Machine-learning estimates, not calculations

ML-estimated r²SCAN+rVV10 predicts that a film of YSi2(10-11) (P6/mmm) on Nb6C5(110) (C2/m) has a work of separation (WoS) of 2.6 J/m^2. ML-estimated r²SCAN+rVV10 gives a film of Lu(10-11) (P63/mmc) on Pt6Si5(001) (P21/m) a work of separation (WoS) of 4.5 J/m^2. ML-estimated r²SCAN+rVV10 gives Pnma TiB(001) on Fd-3m ZnCr2O4(100) (remark: this method failed a lab check: work of separation) a work of separation (WoS) of 4.8 J/m^2. ML-estimated r²SCAN+rVV10 predicts that a film of RhTe(10-10) (P63/mmc) on Sc2Te3(001) (Fddd) (remark: this method failed a lab check: work of separation) has a work of separation (WoS) of 1.1 J/m^2. ML-estimated r²SCAN+rVV10 gives a film of ScRh3(110) (Pm-3m) on Hf5Te4(100) (I4/m) a work of separation (WoS) of 2.1 J/m^2. ML-estimated r²SCAN+rVV10 gives P63/mmc Tc(0001) on Pnma Sr2Sn(001) (remark: this method failed a lab check: work of separation) a work of separation (WoS) of 1.9 J/m^2. ML-estimated r²SCAN+rVV10 predicts that Pm-3m TbMg(110) on I4/mmm Gd2BiO2(103) has a work of separation (WoS) of 1.4 J/m^2. ML-estimated r²SCAN+rVV10 predicts that a film of Sr3SnO(100) (Pm-3m) on SrO(100) (Fm-3m) (remark: this method failed a lab check: work of separation) has a work of separation (WoS) of 1.1 J/m^2. ML-estimated r²SCAN+rVV10 gives I41md NbP(101) on Cmcm Ta3N5(001) (remark: this method failed a lab check: work of separation) a work of separation (WoS) of 2.1 J/m^2. ML-estimated r²SCAN+rVV10 gives a film of Ta2C(01-11) (P-3m1) on Cr(110) (Im-3m) a work of separation (WoS) of 4 J/m^2. ML-estimated r²SCAN+rVV10 gives a film of AlTi4N3(0001) (P63/mmc) on HfS2(0001) (P-3m1) (remark: this method failed a lab check: work of separation) a work of separation (WoS) of 2.4 J/m^2. ML-estimated r²SCAN+rVV10 predicts that a film of ZrIr3(100) (Pm-3m) on YZn(100) (Pm-3m) has a work of separation (WoS) of 4.8 J/m^2. ML-estimated r²SCAN+rVV10 predicts that a film of V2C(110) (Pbcn) on ThCu2P2(10-11) (P-3m1) (remark: this method failed a lab check: work of separation) has a work of separation (WoS) of 3.2 J/m^2. ML-estimated r²SCAN+rVV10 predicts that I-4 ZnGa2Se4(100) on I-4 ZnAl2Se4(100) has a work of separation (WoS) of 1.3 J/m^2. ML-estimated r²SCAN+rVV10 predicts that a film of K(111) (Im-3m) on TiSi2(010) (Fddd) has a work of separation (WoS) of 1.1 J/m^2. ML-estimated r²SCAN+rVV10 gives a film of SrNbO3(100) (Pnma) on SrRuO3(100) (Pnma) a work of separation (WoS) of 4.1 J/m^2. ML-estimated r²SCAN+rVV10 predicts that Al(001) bonded to Li2CO3(001) (remark: this method failed a lab check: a work of adhesion's change between two substrates) has an interfacial cleavage energy of 0.3 J/m^2. ML-estimated r²SCAN+rVV10 gives P21/m HfTe3(001) on Fm-3m CaS(100) (remark: this method failed a lab check: work of separation) a work of separation (WoS) of 0.4 J/m^2. ML-estimated r²SCAN+rVV10 gives a film of Nb4O5(100) (P42/nmc) on FePt(101) (P4/mmm) a work of separation (WoS) of 3.6 J/m^2. ML-estimated r²SCAN+rVV10 predicts that a film of Ti3InN(110) (Pm-3m) on ScB12(110) (Fm-3m) has a work of separation (WoS) of 5.7 J/m^2. ML-estimated r²SCAN+rVV10 predicts that a film of Nb2B3(010) (Cmcm) on ScB2(0001) (P6/mmm) has a work of separation (WoS) of 5.5 J/m^2. ML-estimated r²SCAN+rVV10 predicts that a film of Cu3Au(100) (Pm-3m) on SrNbO3(101) (Pnma) has a work of separation (WoS) of 1.8 J/m^2. ML-estimated r²SCAN+rVV10 predicts that Ir(001) on Mo2C(110) (ζ-Fe2N structure) (remark: this method has passed no lab check, and failed one on pairs that react) has an interfacial cleavage energy of 5.4 J/m^2. ML-estimated r²SCAN+rVV10 predicts that a film of TiIr3(100) (Pm-3m) on SrRuO3(010) (Pnma) has a work of separation (WoS) of 5 J/m^2.